## orthorhombic Si2Ni6Ir5Pd3 in Immm
ML-DFT (r2SCAN) results
universal anisotropy: 0.48

## orthorhombic La2CuGaSe5 in Pnma
ML-DFT (r2SCAN) results
universal anisotropy: 0.251

## cubic Sr4MgGe3O12 in Im-3m
ML-DFT (r2SCAN) results
universal anisotropy: 0.048

## Li2Ca6Ag2Ge in C2/m
ML-DFT (r2SCAN) results
universal anisotropy: 1.22

## TbCu3Al7 in R-3c
ML-DFT (r2SCAN) results
universal anisotropy: 0.112

## monoclinic MnBe3Zn3HgS8 in Pm
ML-DFT (r2SCAN) results
universal anisotropy: 0.33

## trigonal Ca2Au6In in P-3m1
ML-DFT (r2SCAN) results
universal anisotropy: 3.8

## hexagonal Y3CuPt2Zn3 in P-62m
ML-DFT (r2SCAN) results
universal anisotropy: 0.47

## tetragonal Sc5HfAg4 in P4/mmm
ML-DFT (r2SCAN) results
universal anisotropy: 0.69

## tetragonal Ta6Fe6Ni2Pd in P4/mbm
ML-DFT (r2SCAN) results
universal anisotropy: 0.30

## LaMgBiS4 in Imma
ML-DFT (r2SCAN) results
universal anisotropy: 0.65

## monoclinic Li5CuS3 in C2/c
ML-r2SCAN+rVV10 results
universal anisotropy: 0.276

## SrZr in P63/mmc
ML-r2SCAN+rVV10 results
universal anisotropy: 1.34

## trigonal CaTiWO6 in P-31c
ML-DFT (r2SCAN) results
universal anisotropy: 1.14

## tetragonal Zr3Nb2Sn2As in I4/m
ML-DFT (r2SCAN) results
universal anisotropy: 1.06

## CaFe2O4-type SrSc2O4
ML-DFT (r2SCAN) results
universal anisotropy: 0.077

## BaSrGa2 in P4/mmm
ML-DFT (r2SCAN) results
universal anisotropy: 0.56

## Mn2(PO4)F in C2/c
ML-r2SCAN+U results
universal anisotropy: 0.34

## triclinic C12Ag12CoN2O6V2 in P-1
ML-r2SCAN+rVV10 results
universal anisotropy: 6.1

## YSc2NiMg2In3 in Amm2
ML-DFT (r2SCAN) results
universal anisotropy: 1.13

## tetragonal ThRhAl3 in I4mm
ML-DFT (r2SCAN) results
universal anisotropy: 0.200

## hexagonal Y3CuIn5 in P-62m
ML-DFT (r2SCAN) results
universal anisotropy: 0.97

## cubic WFe4Au in F-43m
ML-DFT (r2SCAN) results
universal anisotropy: 0.29

## CoO2 in C2/m
ML-r2SCAN+U results
universal anisotropy: 12.9